Estimated by a model fitted to DFT

Crystal  Functional  Remark  Ideal work of separation [J m-2]
tetragonal TiAl(001)/cubic K2SiF6(111) stack  ML-estimated r2SCAN+rVV10  this method failed a lab check: work of separation  0.14
tetragonal Bi2OS2(001)/TiO2(110) (P42/mnm) stack  ML-estimated r2SCAN+rVV10  -  0.47
Pnma ZrPtGe(100) on I4mm BaSrTi2O6(110) [perovskite (100)]  ML-estimated r2SCAN+rVV10  this method failed a lab check: work of separation  3.32
P21212 Pd7Se4(110) on Cmcm SrSn(010)  ML-estimated r2SCAN+rVV10  -  1.82
cubic InSb(110)/cubic Ar(111) stack  ML-estimated r2SCAN+rVV10  -  0.11
hexagonal MgB2(10-10)/cubic Ti3AlC(111) stack  ML-estimated r2SCAN+rVV10  -  5.37
hexagonal Ti3Se4(10-10)/hexagonal Nb3Se4(10-10) stack  ML-estimated r2SCAN+rVV10  -  2.05
cubic RaF2(111)/cubic GaAs(110) stack  ML-estimated r2SCAN+rVV10  -  0.85